Machine-learned estimates follow: all values approximate what the named method would give, and none is a calculation or measurement. Some random noise has been added.

With exchange and correlation described by ML-estimated r2SCAN meta-GGA, the work of separation for In(101) bonded to LiF(001) with chlorine at a dose of 5.4e14 cm^-2 in between (remark: not checked against measurements) is 0.08 J m-2.
Entry for the Mo monovacancy with a vacant Mo site as its nearest neighbour in MoTe$_2$ monolayer: ML-estimated HSE06 hybrid DFT neutral binding energy (referenced to the two isolated neutral defects, positive if pairing is favoured) = 1.0 eV.
ML-estimated HSE06 hybrid DFT puts the binding energy (positive if they attract) (between neutral defects) for a Fe-vacancy complex in diamond cubic Si (Fd$\bar{3}$m) at about 2.0 eV.
For reference, the ML-estimated HSE06 hybrid DFT binding energy (positive if they attract) (between neutral defects) for Zr substituting for La neighboring Zn substituting for La in rhombohedral perovskite LaAlO3 is about 3.8 eV.
Here the best-site segregation energy (interface minus semiconductor interior) for boron substituting for Si at the interface of a-ErLaO$_3$ on Si(001) (remark: an idealized interface; a learned potential made the glass) is given by ML-estimated r2SCAN meta-GGA as -0.2 eV.
With exchange and correlation described by ML-estimated r2SCAN+rVV10, the relaxed separation work for a film of Cu(111) on LaGaO$_3$(100) with 6.2 atoms of fluorine per square nanometre at the interface (remark: this method failed a lab check: a work of adhesion's change between two substrates) is about 1.86 J m-2.
For Cu(001)/ScB$_2$(10$\bar{1}$1) with 1/3 ML of magnesium between film and substrate (remark: this method has passed no lab check, and failed one on pairs that react), the ML-estimated r2SCAN+rVV10 work of separation (relaxed, with the impurity staying on whichever surface gives the lower energy) is about 3.03 J m-2.
The ML-estimated HSE06 hybrid DFT value of the pairing energy (neutral defects, isolated defects minus complex) for Au in an interstitial position adjacent to As incorporated on the O sublattice (Auᵢ–As_O) in rutile SnO₂ (P4₂/mnm, #136) is about 1.08 eV.
Question: For the Pb(001)/LiNbO$_3$(11$\bar{2}$0) junction incorporating hydrogen at an areal density of 9.8 nm^-2 (remark: not checked against measurements), what is the relaxed work of adhesion in ML-estimated r2SCAN meta-GGA? Answer: 0.12 J m-2.
System: interstitial Au next to interstitial Mo in 4H-SiC (P63mc); functional: ML-estimated HSE06 hybrid DFT; E_bind for neutral defects (energy cost of separating the pair): 2.5 eV.
